Learned estimates of DFT results (not simulated directly)

When a Cr(110) coating on OsB<sub>2</sub>(110) is calculated with ML-r²SCAN+rVV10 (remark: this method failed a lab check), the work of separation W<sub>sep</sub> is 4.68 J m-2. We ran an ML model of the study of a defect (r²SCAN, against HSE06's band edges) on Mg<sub>i</sub> in orthorhombic Ti<sub>7</sub>SiO<sub>16</sub> in Immm (remark: further charges may be stable) and found that its energy of formation of the defect with the Fermi energy at the gap centre, in the growth limit that favours it is -1.37 eV. We ran ML-r²SCAN+rVV10 on monoclinic At<sub>3</sub>Pb<sub>5</sub>I<sub>10</sub>Br<sub>2</sub> in C2/m and found that its formation enthalpy is -0.52 eV atom⁻¹. When a hexagonal Ti<sub>2</sub>Re<sub>3</sub>C<sub>3</sub>(10-12) slab in P6<sub>3</sub>/mmc is calculated with ML-GGA-PBEsol, the WF is 4.51 eV. When hexagonal Ba<sub>3</sub>CaNi<sub>4</sub>SnGe<sub>3</sub> in P6<sub>3</sub>mc is calculated with ML-r²SCAN+rVV10, the B<sub>0</sub> is 55 GPa. When a cubic Zn<sub>3</sub>Ir<sub>2</sub>N(211) slab in P4<sub>1</sub>32 is calculated with ML-r²SCAN, the surface energy σ is 1.35 J m-2. We ran ML-HSE on monoclinic BaZn<sub>3</sub>Si<sub>2</sub> in C2/m and found that its predicted VBM–CBM gap is 0.00 eV. When monolayer SnO contacted by NbN(100) is calculated with ML-r²SCAN+rVV10 with HSE06 band edges (remark: this method failed a lab check), the electron barrier height is 1.36 eV. When monoclinic LaMoO<sub>4</sub> in C2/c is calculated with ML-r²SCAN, the formation enthalpy is -2.89 eV atom⁻¹. We ran ML-r²SCAN+rVV10 on monoclinic Ga(HF<sub>2</sub>)F<sub>2</sub> in Cc and found that its B<sub>0</sub> is 48.5 GPa. We ran ML-r²SCAN+rVV10 on monolayer BiOBr contacted by In(101) and found that its work of separation without relaxation is 0.31 J m-2. When cubic Pd<sub>6</sub>AuCu in Fm-3m is calculated with ML-r²SCAN, the rigidity modulus is 47.6 GPa. We ran ML-r²SCAN+rVV10 on cubic K<sub>2</sub>CuAsBr<sub>6</sub> in Fm-3m and found that its valence-band hole effective mass is 0.35 m0. We ran ML-r²SCAN on amorphous SiO2/HfO2 with an oxide layer of 50% Ca and 50% Ge (remark: a learned potential made the glass; this method failed a lab check; the HfO2 is largely crystalline) and found that its Vth change is -0.467 V. When TaGe2 on SiGe(001) is calculated with ML-r²SCAN with HSE06 band edges (remark: this method failed a lab check), the electron barrier height is 0.69 eV. We ran ML-r²SCAN+rVV10 on amorphous Sn<sub>0.51</sub>W<sub>0.26</sub>Zn<sub>0.23</sub>O<sub>2.03</sub> (remark: a learned potential made the glass) and found that its modulus of elasticity is 91 GPa. We ran ML-HSE on Ag<sub>Zn</sub> in orthorhombic ordered Mg<sub>0.5</sub>Zn<sub>0.5</sub>O in Pmc2<sub>1</sub> (remark: further charges may be stable) and found that its ε(+/0) − E<sub>v</sub> is 0.42 eV. When the CdS/Al<sub>0.4375</sub>In<sub>0.5625</sub>As heterojunction, strained to InP (110) is calculated with ML-HSE06 with spin–orbit coupling (remark: this method failed a lab check), the ΔE<sub>v</sub> (CdS relative to In<sub>0.5625</sub>Al<sub>0.4375</sub>As) is -1.25 eV. When yttrium in iridium at 500 K is calculated with ML-r²SCAN, the GB segregation free energy is -1.49 eV. When N<sub>O</sub> in orthorhombic Ba<sub>4</sub>PtTi<sub>2</sub>O<sub>10</sub> in Cmce is calculated with ML-HSE (remark: further charges may be stable), the ε(0/-) − E<sub>v</sub> is 1.69 eV. When GaN covered by a-Ge<sub>0.9</sub>Sc<sub>0.1</sub>O<sub>1.95</sub> is calculated with ML-r²SCAN with hybrid band edges (remark: a learned potential made the glass; this method failed a lab check), the electron barrier height is 1.05 eV. We ran ML-r²SCAN+rVV10 with HSE06 band edges on S<sub>As</sub> in monoclinic Ge<sub>2</sub>SiAs<sub>3</sub> in C2/m (growth conditions giving the lowest defect formation energy) (remark: further charges may be stable) and found that its formation energy with the Fermi level at midgap is 1.14 eV. When amorphous Te<sub>0.7</sub>Hf<sub>0.3</sub>O<sub>2</sub> is calculated with ML-r²SCAN (remark: a learned potential made the glass), the total dielectric constant (electronic + ionic) is 17.6. When monoclinic BaBi<sub>2</sub>SiO<sub>6</sub> in C2 is calculated with ML-r²SCAN, the valence-band hole effective mass is 3.20 m0. When a WTe<sub>2</sub>(001)/CaS(100) stack is calculated with ML-r²SCAN+rVV10 with HSE06 band edges (remark: this method failed a lab check), the electron barrier height is 2.46 eV. We ran ML-r²SCAN+rVV10 with HSE06 band edges on a Pt<sub>2</sub>Si(112)/Dy<sub>2</sub>O<sub>3</sub>(110) stack (remark: this method failed a lab check; 4f levels left out) and found that its electron barrier height is 2.58 eV. We ran ML-r²SCAN+rVV10 on HgBe4Te5 in I-4 and found that its rigidity modulus is 34.1 GPa. When the Rb<sub>2</sub>PtC<sub>2</sub>(10-10)/BaSnO<sub>3</sub>(110) interface is calculated with ML-r²SCAN+rVV10 with HSE06 band edges, the ΔE<sub>v</sub> (Rb<sub>2</sub>PtC<sub>2</sub> relative to BaSnO<sub>3</sub>) is 3.05 eV. When Ac2Ag2P2Os2O13 in C2/c is calculated with ML-r²SCAN, the rigidity modulus is 38.8 GPa. We ran ML-r²SCAN+U on a learned potential's paths on barium interstitial migration in tetragonal Ba<sub>2</sub>CoTi<sub>2</sub>O<sub>7</sub> in P-42<sub>1</sub>m (ion charge: 2, path: the easiest) and found that its diffusion barrier is 0.77 eV. When N<sub>Se</sub> in tetragonal Be<sub>2</sub>PdSe<sub>3</sub> in P4<sub>2</sub>/mmc is calculated with ML-DD-RSH-CAM (remark: further charges may be stable), the ε(0/-) − E<sub>v</sub> is 0.37 eV. When a Fe(110) coating on BaO(001) is calculated with ML-r²SCAN+rVV10 (remark: this method failed a lab check), the work of separation W<sub>sep</sub> is 1.09 J m-2.